PrSm3ReSO8 (Amm2) (temperature: 300 K) was studied in ML-DFT-r2SCAN, where its lattice thermal conductivity without isotope scattering equals 3.3 W m⁻¹ K⁻¹. TiHTeI (Pm) (at 300 K) was studied in ML-r2SCAN+rVV10, where its lattice thermal conductivity without isotope scattering equals 7.3 W m⁻¹ K⁻¹. Within ML-DFT-r2SCAN, Ca5VN5 (Pbcm) (temperature: 300 K) is found to have a lattice thermal conductivity without isotope scattering of 4.1 W m⁻¹ K⁻¹. Within ML-r2SCAN+rVV10, Mg3Al2In8S18 (R-3) (temperature: 300 K) is found to have a lattice thermal conductivity without isotope scattering of 2.84 W m⁻¹ K⁻¹. K2ThSe3 (C2/m) (temperature: 300 K) was studied in ML-r2SCAN+rVV10, where its lattice thermal conductivity without isotope scattering equals 1.77 W m⁻¹ K⁻¹. Within ML-r2SCAN+rVV10, La2Br5 (P21/m) (temperature: 300 K) is found to have a lattice thermal conductivity without isotope scattering of 1.58 W m⁻¹ K⁻¹. Within ML-DFT-r2SCAN, ZnInGaS4 (P21/m) (temperature: 300) is found to have a directionally averaged lattice thermal conductivity κ_l at room temperature for a monoisotopic composition (Peierls–Boltzmann equation, r2SCAN) of 5.1 W m⁻¹ K⁻¹. Within ML-r2SCAN+rVV10, Sr3Sc2Bi4 (C2/m) (temperature: 300 K) is found to have a lattice thermal conductivity without isotope scattering of 1.25 W m⁻¹ K⁻¹. Within ML-DFT-r2SCAN, CsRb2Cl6F21 (P-1) (temperature: 300 K) is found to have a lattice thermal conductivity without isotope scattering of 0.60 W m⁻¹ K⁻¹. Within ML-r2SCAN+rVV10, AlSiAs2Se2 (P212121) (temperature: 300 K) is found to have a lattice thermal conductivity without isotope scattering of 6.1 W m⁻¹ K⁻¹. Within ML-DFT-r2SCAN, GaRuSbO6 (P42nm) (temperature: 300 K) is found to have a lattice thermal conductivity without isotope scattering of 28.2 W m⁻¹ K⁻¹. PbV4O9 (P2/c) (temperature: 300 K) was studied in ML-r2SCAN+U, where its lattice thermal conductivity without isotope scattering equals 2.52 W m⁻¹ K⁻¹. BaCa2WN4 (Pbca) (temperature: 300 K) was studied in ML-DFT-r2SCAN, where its lattice thermal conductivity without isotope scattering equals 1.82 W m⁻¹ K⁻¹. Al2Si4O11 (P-1) was studied in ML-r2SCAN+rVV10, where its directionally averaged lattice thermal conductivity κ_l at room temperature for a monoisotopic composition (Peierls–Boltzmann equation, r2SCAN) equals 8.2 W m⁻¹ K⁻¹. Li10Hf4Sc2Ga2O19 (Pbca) was studied in ML-DFT-r2SCAN, where its directionally averaged lattice thermal conductivity κ_l at room temperature for a monoisotopic composition (Peierls–Boltzmann equation, r2SCAN) equals 3.02 W m⁻¹ K⁻¹. Mg4ScBe4ZnN7 (P-3m1) (temperature: 300) was studied in ML-DFT-r2SCAN, where its directionally averaged lattice thermal conductivity κ_l at room temperature for a monoisotopic composition (Peierls–Boltzmann equation, r2SCAN) equals 11.6 W m⁻¹ K⁻¹.